Machine-learning estimates, not calculations

{"compound": "Pnma TiB(001) on a Fd-3m PrMg2(111) substrate", "method": "ML-estimated r²SCAN+rVV10", "W_sep [J/m²]": 3.13}
{"compound": "P6/mmm HfB2(10-11) on a Pmn21 Te2SO7(010) substrate", "method": "ML-estimated r²SCAN+rVV10", "remark": "this method failed a lab check: work of separation", "W_sep [J/m²]": 0.85}
{"compound": "P63/mmc Ta2GaC(0001) on an I4/mmm MoSi2(101) substrate", "method": "ML-estimated r²SCAN+rVV10", "W_sep [J/m²]": 4.67}
{"compound": "Fddd TiSi2(111) on Pnma CaH2(011)", "method": "ML-estimated r²SCAN+rVV10", "remark": "this method failed a lab check: work of separation", "W_sep [J/m²]": 1.28}
{"compound": "Pnma GdAlO3(110) on C2/c ZnSiO3(100)", "method": "ML-estimated r²SCAN+rVV10", "W_sep [J/m²]": 2.1}
{"compound": "Fd-3m LiZn(100) on a Fm-3m RbF(100) substrate", "method": "ML-estimated r²SCAN+rVV10", "remark": "this method failed a lab check: work of separation", "W_sep [J/m²]": 0.48}
{"compound": "Pm-3n V3Sn(100) on a R-3m BaGeF6(10-10) substrate", "method": "ML-estimated r²SCAN+rVV10", "remark": "this method failed a lab check: work of separation", "W_sep [J/m²]": 0.87}
{"compound": "I4/mcm Fe2B(001) on an I4/mcm Ba3SiO5(001) substrate", "method": "ML-estimated r²SCAN+rVV10", "remark": "this method failed a lab check: work of separation", "W_sep [J/m²]": 1.4}
{"compound": "Ir(111) deposited on BeO(11−20)", "method": "ML-estimated r²SCAN+rVV10", "remark": "this method failed a lab check: a work of adhesion's change between two substrates", "W_sep [J/m²]": 0.84}
{"compound": "Ni(001) deposited on VC(110)", "method": "ML-estimated r²SCAN+rVV10", "remark": "this method has passed no lab check, and failed one on pairs that react", "W_sep [J/m²]": 4.82}
{"compound": "I4/mmm Gd2BiO2(001) on Fm-3m NiSi2(111)", "method": "ML-estimated r²SCAN+rVV10", "W_sep [J/m²]": 2.41}
{"compound": "P-6m2 WC(10-10) on F-43m DyNiSb(100)", "method": "ML-estimated r²SCAN+rVV10", "remark": "this method failed a lab check: work of separation", "W_sep [J/m²]": 3.14}
{"compound": "Pna21 BiInO3(110) on a F-43m AlAs(100) substrate", "method": "ML-estimated r²SCAN+rVV10", "W_sep [J/m²]": 2.36}
{"compound": "P63/mmc Sc2O2S(0001) on Fm-3m PbS(110)", "method": "ML-estimated r²SCAN+rVV10", "W_sep [J/m²]": 0.46}
{"compound": "Zr(0001) deposited on Ta2C(0001)", "method": "ML-estimated r²SCAN+rVV10", "remark": "this method has passed no lab check, and failed one on pairs that react", "W_sep [J/m²]": 4.59}
{"compound": "Im-3m Cs(110) on a Fd-3m ZnGa2O4(110) substrate", "method": "ML-estimated r²SCAN+rVV10", "remark": "this method failed a lab check: work of separation", "W_sep [J/m²]": 1.2}
{"compound": "P6/mmm YGa2(11-20) on a P-3m1 MgCl2(0001) substrate", "method": "ML-estimated r²SCAN+rVV10", "remark": "this method failed a lab check: work of separation", "W_sep [J/m²]": 0.21}
{"compound": "P4/mbm Nb3B2(100) on a P4/mmm PdHg(101) substrate", "method": "ML-estimated r²SCAN+rVV10", "W_sep [J/m²]": 2.93}
{"compound": "I4/mmm Ba4Sb2O(001) on a P21/m Zn3Mo2O9(001) substrate", "method": "ML-estimated r²SCAN+rVV10", "W_sep [J/m²]": 1.3}
{"compound": "Fm-3m Ir(100) on a Fm-3m PtIn2(111) substrate", "method": "ML-estimated r²SCAN+rVV10", "W_sep [J/m²]": 3.09}
{"compound": "Pm-3m TiTc(111) on a P63/mmc Cd(0001) substrate", "method": "ML-estimated r²SCAN+rVV10", "W_sep [J/m²]": 2.4}
{"compound": "Be(0001) on Mo-ended SrMoO3(001) (cubic perovskite structure)", "method": "ML-estimated r²SCAN+rVV10", "remark": "this method has passed no lab check, and failed one on pairs that react", "W_sep [J/m²]": 1.91}
{"compound": "Fm-3m Ag(110) on Pm-3m ScAl3(110)", "method": "ML-estimated r²SCAN+rVV10", "W_sep [J/m²]": 2.84}
{"compound": "I41/amd Sn(100) on a P6/mmm TaB2(10-11) substrate", "method": "ML-estimated r²SCAN+rVV10", "W_sep [J/m²]": 1.5}